These notes report only estimates from a machine-learned model of what the named methods would give, not calculations or measurements. Some random noise has been added.

Turning to the Ru_i defect added to a vacancy with three N on neighbouring lattice sites in diamond cubic Si (Fd-3m) (remark: all defects neutral), the ML-estimated HSE binding energy of the added interstitial amounts to 1.9 eV.
We report the ML-estimated HSE E_bind (neutral pair from neutral constituents, > 0 is attractive) for interstitial Cr next to interstitial O in diamond cubic Si (Fd-3m) as 0.0 eV.
For the Cu–C complex ($\mathrm{Cu_{Ge}}$–$\mathrm{C_{i}}$) in germanium, ML-estimated HSE gives the E$_{b}$ (> 0 is attractive) for neutral pair from neutral constituents as 1.9 eV.
System: an interstitial vanadium atom bound to a complex of one vacancy and three Bi on adjoining lattice sites in diamond-cubic germanium (Fd$\bar{3}$m); functional: ML-estimated HSE; trapping energy (energy released when the neutral cluster binds one more neutral interstitial): 1.3 eV.
The ML-estimated HSE binding energy of the complex for neutral pair from neutral constituents (> 0 is attractive) for an interstitial Ni atom paired with Sn substituting for Ge in zinc-blende Si₀.₅Ge₀.₅ (No. 216, an ordered alloy) is 0.20 eV.
We consider the S_i defect attached to the vacancy-dopant cluster MgV in diamond cubic Si (Fd-3m), for which the ML-estimated HSE sequential binding energy (energy with which the preformed neutral cluster holds one further neutral interstitial) is 4.4 eV.
ML-estimated HSE predicts the trap binding energy (last interstitial only, all species neutral, positive if trapped) for Ge containing interstitial Mo attached to the Sb3V cluster to be 2.1 eV.
